ML estimates for materials that may not exist (not calculations):

## CsO(010) [Immm]/SiO2(10-10) [P3221] heterojunction, coincidence cell 2
ML-r2SCAN+rVV10 with HSE06 band edges results
valence-band edge of CsO above that of SiO2: 4.86 eV

## ordered Mg0.5Zn0.25Hg0.25Se (P1, No. 1)
ML-HSE06 results
formation energy: -1.00 eV atom⁻¹

## Sc5TiCo6 (Cmmm, No. 65)
ML-r2SCAN results
shear modulus G: 71 GPa

## Ta3Te4Se2 (C2/m, No. 12)
ML-r2SCAN+rVV10, quasi-harmonic to first order results
αV/3 at 300 K (r2SCAN): 16.1 ppm/°C

## SrLaSc4 (P6/mmm)
ML-r2SCAN results
formation energy: 0.12 eV atom⁻¹

## Y2TaReBe8 (Pmc21, No. 26)
ML-r2SCAN results
formation energy: -0.10 eV atom⁻¹

## amorphous B56Mg32Si12 oxide
ML-r2SCAN results
remark: a learned potential made the glass
total dielectric constant (electronic + ionic): 5.64

## LaAlO3(0001) [R-3c]/SiO2(10-10) [P3221] heterojunction
ML-r2SCAN+rVV10 with HSE06 band edges results
valence-band edge of LaAlO3 above that of SiO2: 1.22 eV